Machine-learning estimates for possibly hypothetical materials

Pt5Pd4Cu4Zn2Zr5 (#5)
functional: ML-DFT (r2SCAN)
optical dielectric constant (imaginary part, 633 nm): 21.3

V12Al4NbTa7 (#164)
functional: ML-DFT (r2SCAN)
optical dielectric constant (imaginary part, 633 nm): 26.8

DyHf2TiGa3Ir2 (P1)
functional: ML-DFT (r2SCAN)
optical dielectric constant (imaginary part, 633 nm): 22.4

Ag3Ni15Zn2Nb20 (#2)
functional: ML-DFT (r2SCAN)
optical dielectric constant (imaginary part, 633 nm): 25.9

PtRh3Ca2Sb4 (#115)
functional: ML-DFT (r2SCAN)
optical dielectric constant (imaginary part, 633 nm): 9.5

Ir2YB2 (#70)
functional: ML-DFT (r2SCAN)
optical dielectric constant (imaginary part, 633 nm): 8.6

LaPdSb2 (P4/nmm)
functional: ML-r2SCAN+rVV10
optical dielectric constant (imaginary part, 633 nm): 9.5

AlZnIrHf (#216)
functional: ML-DFT (r2SCAN)
optical dielectric constant (imaginary part, 633 nm): 21.4

AlGa2Mn (#123)
functional: ML-DFT (r2SCAN)
optical dielectric constant (imaginary part, 633 nm): 29.6

Sn3Fe2Zr3 (#206)
functional: ML-DFT (r2SCAN)
optical dielectric constant (imaginary part, 633 nm): 21.5

Zr2Sc3S7 (C2/m)
functional: ML-DFT (r2SCAN)
optical dielectric constant (imaginary part, 633 nm): 2.2

Zr2Rh2SrSb (I-42d)
functional: ML-DFT (r2SCAN)
optical dielectric constant (imaginary part, 633 nm): 15.1

Ga2Sc3N (#164)
functional: ML-r2SCAN+rVV10
optical dielectric constant (imaginary part, 633 nm): 20.1

AuPd2Sc3 (#123)
functional: ML-DFT (r2SCAN)
optical dielectric constant (imaginary part, 633 nm): 5.1

Co2AlRu5Nb2 (#127)
functional: ML-DFT (r2SCAN)
optical dielectric constant (imaginary part, 633 nm): 35.5

ZnBeY (#189)
functional: ML-DFT (r2SCAN)
optical dielectric constant (imaginary part, 633 nm): 16.2

InAgLa (#189)
functional: ML-DFT (r2SCAN)
optical dielectric constant (imaginary part, 633 nm): 20.9

LiSb2S4 (#227)
functional: ML-r2SCAN+rVV10
optical dielectric constant (imaginary part, 633 nm): 2.2

Ni2CuGa3 (P4/mmm)
functional: ML-DFT (r2SCAN)
optical dielectric constant (imaginary part, 633 nm): 16.9

Cu2Ga3Zn3Ba2 (#115)
functional: ML-DFT (r2SCAN)
optical dielectric constant (imaginary part, 633 nm): 17.6

Mg5Hf2As (#55)
functional: ML-DFT (r2SCAN)
optical dielectric constant (imaginary part, 633 nm): 19.2

InPd4Sr2As3 (#115)
functional: ML-DFT (r2SCAN)
optical dielectric constant (imaginary part, 633 nm): 10.2

AsPd6Mo (#65)
functional: ML-DFT (r2SCAN)
optical dielectric constant (imaginary part, 633 nm): 31.1

Ga2Pd9Sb (#123)
functional: ML-DFT (r2SCAN)
optical dielectric constant (imaginary part, 633 nm): 36.6

RhNi3Cu2VY (#160)
functional: ML-DFT (r2SCAN)
optical dielectric constant (imaginary part, 633 nm): 30.0

CuIr3Sr2 (#166)
functional: ML-DFT (r2SCAN)
optical dielectric constant (imaginary part, 633 nm): 25.2

Rh3NiCu8La24 (#19)
functional: ML-DFT (r2SCAN)
optical dielectric constant (imaginary part, 633 nm): 19.2

SnAlCa (#189)
functional: ML-DFT (r2SCAN)
optical dielectric constant (imaginary part, 633 nm): 29.4

GaZr2Te6 (#201)
functional: ML-r2SCAN+rVV10
optical dielectric constant (imaginary part, 633 nm): 12.9

Pt2GeBi (#65)
functional: ML-DFT (r2SCAN)
optical dielectric constant (imaginary part, 633 nm): 21.8

Cu4Rh9Mg2 (#164)
functional: ML-DFT (r2SCAN)
optical dielectric constant (imaginary part, 633 nm): 24.2

AlAuNbTi (#47)
functional: ML-DFT (r2SCAN)
optical dielectric constant (imaginary part, 633 nm): 18.3